Values estimated by a neural network:

RbPt<sub>2</sub>S<sub>3</sub> (space group R-3m) was studied in ML-r²SCAN, where its E<sub>form</sub> equals -0.82 eV per atom. Within ML-r²SCAN, Ba<sub>6</sub>Zn<sub>2</sub>Al (space group Immm) is found to have an E<sub>form</sub> of -0.09 eV per atom.